| crystal | functional | remark | work of separation W_sep [J m-2] |
|---|---|---|---|
| Pd(111)–rock salt-structured KBr(110) interface | ML-r2SCAN+rVV10 | this method failed a lab check | 0.66 |
| Al(111)–orthorhombic perovskite-structured CaSnO3(001) interface | ML-r2SCAN+rVV10 | this method failed a lab check | 2.13 |
| NiAl(110)–β-YF3-structured YF3(111) interface | ML-r2SCAN+rVV10 | this method failed a lab check | 0.62 |
| Cr(110)–olivine-structured Mg2SiO4(100) interface | ML-r2SCAN+rVV10 | this method failed a lab check | 1.17 |
| Al(001)–thortveitite-structured Y2Si2O7(110) interface | ML-r2SCAN+rVV10 | this method failed a lab check | 0.85 |
| Cd(0001)–delafossite-structured CuAlO2(01−12) interface | ML-r2SCAN+rVV10 | this method failed a lab check | 0.65 |
| Ir(001)–S-terminated 211 MAX-structured Ti2SC(0001) interface | ML-r2SCAN+rVV10 | this method failed a lab check | 2.76 |
| W(110)–rock salt-structured BaO(001) interface | ML-r2SCAN+rVV10 | this method failed a lab check | 1.32 |
| Ir(001)–wurtzite-structured GaN(11−20) interface | ML-r2SCAN+rVV10 | this method failed a lab check | 2.86 |
| V(110)–ζ-Fe2N-structured Mo2C(101) interface | ML-r2SCAN+rVV10 | this method failed a lab check | 5.22 |
| Re(0001)–Pb-terminated tetragonal perovskite-structured PbTiO3(100) interface | ML-r2SCAN+rVV10 | this method failed a lab check | 1.08 |
| Cu(001)–bismite-structured Bi2O3(−101) interface | ML-r2SCAN+rVV10 | this method failed a lab check | 0.88 |
| Re(0001)–ζ-Fe2N-structured W2C(111) interface | ML-r2SCAN+rVV10 | this method failed a lab check | 4.38 |
| Pt(111)–orthorhombic perovskite-structured NaTaO3(001) interface | ML-r2SCAN+rVV10 | this method failed a lab check | 0.97 |
| Ga(010)–fluorite-structured CoSi2(111) interface | ML-r2SCAN+rVV10 | this method failed a lab check | 2.40 |
| Al(111)–zircon-structured YVO4(100) interface | ML-r2SCAN+rVV10 | this method failed a lab check | 0.78 |
| Re(0001) on IrSi(011) (MnP structure) | ML-r2SCAN+rVV10 | this method failed a lab check | 4.16 |
| CoAl(110)–SiO2(111) (α-cristobalite type) interface | ML-r2SCAN+rVV10 | this method failed a lab check | 0.75 |
| Na(110) on Al2SiO5(001) (andalusite structure) | ML-r2SCAN+rVV10 | this method failed a lab check | 1.01 |
| K(110)–shcherbinaite-structured V2O5(001) interface | ML-r2SCAN+rVV10 | this method failed a lab check | 1.95 |
| Sn(100)–rock salt-structured TaC(001) interface | ML-r2SCAN+rVV10 | this method failed a lab check | 1.19 |
| Sr(111)–B-type pentoxide-structured Nb2O5(110) interface | ML-r2SCAN+rVV10 | this method failed a lab check | 2.25 |
| Ti(0001)–rutile-structured MgF2(100) interface | ML-r2SCAN+rVV10 | this method failed a lab check | 1.05 |
| K(110)–matlockite-structured LaOBr(001) interface | ML-r2SCAN+rVV10 | this method failed a lab check | 0.19 |